At the ML-r2SCAN+U level, a (012) slab of Tb4HfCr3Sb3O20 [#1] (from the bulk band edges) (remark: 4f levels left out) shows an E_vac − E_CBM of 3.2 eV.

At the ML-r²SCAN level, a (112) slab of La2SrPtO6 [#14] (from the bulk band edges) shows an E_vac − E_CBM of 2.1 eV.

According to ML-r²SCAN, a (100) slab of RbNaO [#129] (from the bulk band edges) has an E_vac − E_CBM of -0.5 eV.

At the ML-r²SCAN level, the (001) surface of Li3AlH6 [Pnma] (from the bulk band edges) shows an E_vac − E_CBM of 1.7 eV.

At the ML-HSE06 level, a (110) slab of Sr2AgF8 [#71] (from the bulk band edges) shows an E_vac − E_CBM of 6.3 eV.

At the ML-HSE06 level, a (010) slab of K2FrInP2 [#72] (from the bulk band edges) shows an E_vac − E_CBM of 0.8 eV.

At the ML-r²SCAN level, a (001) slab of YSe2 [#14] (from the bulk band edges) shows an E_vac − E_CBM of 4.4 eV.

According to ML-r2SCAN+U, a (11-1) slab of MoGe2O6 [#15] (from the bulk band edges) has an E_vac − E_CBM of 5.2 eV.

According to ML-r2SCAN+U, the (10-11) surface of V3RuO6 [R3] (from the bulk band edges) has an E_vac − E_CBM of 4.1 eV.

At the ML-r²SCAN level, the (101) surface of Sr5H6O14 [P21/c] (from the bulk band edges) shows an E_vac − E_CBM of 1.9 eV.

At the ML-HSE06 level, a (001) slab of Sr3Ga4O9 [#2] (from the bulk band edges) shows an E_vac − E_CBM of 2.2 eV.

According to ML-HSE06, a (11-1) slab of HfVS3 [#12] (from the bulk band edges) has an E_vac − E_CBM of 4.2 eV.

At the ML-r²SCAN level, the (11-20) surface of LuSc3O6 [R-3] (from the bulk band edges) shows an E_vac − E_CBM of 0.7 eV.

At the ML-r2SCAN+rVV10 level, the (10-13) surface of SiB2CS2 [P3m1] (from the bulk band edges) shows an E_vac − E_CBM of 4.0 eV.

According to ML-r²SCAN, a (10-10) slab of Ba3Ta6Si4S26 [#189] (from the bulk band edges) has an E_vac − E_CBM of 4.9 eV.

At the ML-r2SCAN+U level, a (11-20) slab of Sc3Mn2Sb3O14 [#166] (from the bulk band edges) shows an E_vac − E_CBM of 3.2 eV.

According to ML-r²SCAN, a (010) slab of CaAl2Se4 [#70] (from the bulk band edges) has an E_vac − E_CBM of 2.5 eV.

According to ML-HSE06, the (12-32) surface of CaGa2Sb2O7 [R32] (from the bulk band edges) has an E_vac − E_CBM of 2.2 eV.

At the ML-HSE06 level, a (001) slab of Fe2O3 [#61] (from the bulk band edges) shows an E_vac − E_CBM of 4.2 eV.

According to ML-HSE06, a (11-2) slab of BaGe(PO4)2 [#12] (from the bulk band edges) has an E_vac − E_CBM of 2.4 eV.

At the ML-HSE06 level, a (110) slab of BiAs [#216] (from the bulk band edges) shows an E_vac − E_CBM of 4.2 eV.

According to ML-HSE06, a (110) slab of ullmannite-type BiIrTe (from the bulk band edges) has an E_vac − E_CBM of 4.0 eV.

At the ML-HSE06 level, a (20-1) slab of ZnP3O11 [#15] (from the bulk band edges) shows an E_vac − E_CBM of 7.1 eV.

At the ML-HSE06 level, a (111) slab of YSc5N6 [#12] (from the bulk band edges) shows an E_vac − E_CBM of 2.9 eV.

According to ML-r²SCAN, a (011) slab of CaTiZnSnO6 [#8] (from the bulk band edges) has an E_vac − E_CBM of 3.3 eV.

At the ML-r2SCAN+rVV10 level, a (001) slab of K2Pd3Se4 [#69] (from the bulk band edges) shows an E_vac − E_CBM of 3.0 eV.

At the ML-r2SCAN+U level, a (010) slab of SrFeP2O7 [#14] (from the bulk band edges) shows an E_vac − E_CBM of 1.6 eV.

According to ML-HSE06, the (010) surface of Fr2RbTbDy2S6 [Cc] (from the bulk band edges) (remark: 4f levels left out) has an E_vac − E_CBM of 2.0 eV.

At the ML-r2SCAN+rVV10 level, a (010) slab of Ag3TaSe2S2 [#35] (from the bulk band edges) shows an E_vac − E_CBM of 3.4 eV.

According to ML-HSE06, a (100) slab of ordered NaGa0.5Al0.5Te2 [#82] (from the bulk band edges) has an E_vac − E_CBM of 3.4 eV.

According to ML-r²SCAN, a (110) slab of FeNi2O4 [#88] (from the bulk band edges) has an E_vac − E_CBM of 5.3 eV.

According to ML-HSE06, a (001) slab of Li3TaO4 [#15] (from the bulk band edges) has an E_vac − E_CBM of 1.5 eV.